1. C2/m CuAl(10-1) on a R-3m RbDyO$_{2}$(10-14) substrate: ML-r2SCAN+rVV10 with HSE06 band edges (remark: this method failed a lab check; 4f levels left out) electron Schottky barrier 1.24 eV
2. P6$_{3}$/mmc Tm(0001) on a Fddd Ag$_{2}$SO$_{4}$(001) substrate: ML-r2SCAN+rVV10 with HSE06 band edges (remark: this method failed a lab check; 4f levels left out) electron Schottky barrier 0.48 eV
3. Fm-3m Ca(110) on a Fm-3m NaCl(100) substrate, fit 2: ML-r2SCAN+rVV10 with HSE06 band edges (remark: this method failed a lab check) electron Schottky barrier 0.84 eV
4. Fm-3m Al(100) on a Fm-3m KF(100) substrate: ML-r2SCAN+rVV10 with HSE06 band edges (remark: this method failed a lab check) electron Schottky barrier 2.79 eV
5. P6/mmm MgB2(0001) on P4/nmm AcOBr(001), fit 2: ML-r2SCAN+rVV10 with HSE06 band edges (remark: this method failed a lab check) electron Schottky barrier 1.97 eV
6. Fm-3m TiN(100) on a P4/nmm Ba$_{2}$OTe(001) substrate, fit 2: ML-r2SCAN+rVV10 with HSE06 band edges (remark: this method failed a lab check) electron Schottky barrier 0.29 eV
7. P63/mmc Zr(10-10) on I4/mmm CsAuCl3(001): ML-r2SCAN+rVV10 with HSE06 band edges (remark: this method failed a lab check) electron Schottky barrier -0.04 eV
8. P4/mmm FePt(100) on a Fm-3m MgO(100) substrate, fit 2: ML-r2SCAN+rVV10 with HSE06 band edges (remark: this method failed a lab check) electron Schottky barrier 3.22 eV
9. Pbcn W$_{2}$C(101) on a P-1 Ca$_{2}$V$_{2}$O$_{7}$(001) substrate: ML-r2SCAN+rVV10 with HSE06 band edges (remark: this method failed a lab check) electron Schottky barrier 0.68 eV
10. P-6m2 MoP(10-11) on an I4$_{1}$/amd Mg$_{2}$NF(001) substrate: ML-r2SCAN+rVV10 with HSE06 band edges (remark: this method failed a lab check) electron Schottky barrier 1.47 eV
11. P6/mmm ScB$_{2}$(0001) on a C2/m As$_{2}$Te$_{3}$(100) substrate: ML-r2SCAN+rVV10 with HSE06 band edges (remark: this method failed a lab check) electron Schottky barrier 0.23 eV
12. Pm-3m ScAl$_{3}$(100) on a P-4m2 AlInP$_{2}$(100) [zincblende (110)] substrate: ML-r2SCAN+rVV10 with HSE06 band edges (remark: this method failed a lab check) electron Schottky barrier 0.95 eV
13. Fm-3m Au(100) on a R-3 CaPtF$_{6}$(01-12) substrate, fit 2: ML-r2SCAN+rVV10 with HSE06 band edges (remark: this method failed a lab check) electron Schottky barrier 0.87 eV
14. Pm-3m ScPt(110) on an I4$_{1}$/a ZrGeO$_{4}$(103) substrate, fit 3: ML-r2SCAN+rVV10 with HSE06 band edges (remark: this method failed a lab check) electron Schottky barrier 1.79 eV
15. R-3m PtTe(0001) on a Fm-3m SrO(100) substrate: ML-r2SCAN+rVV10 with HSE06 band edges (remark: this method failed a lab check) electron Schottky barrier 3.78 eV
16. Fm-3m HfN(100) on an I-42d CuAlS$_{2}$(101) substrate: ML-r2SCAN+rVV10 with HSE06 band edges (remark: this method failed a lab check) electron Schottky barrier 1.22 eV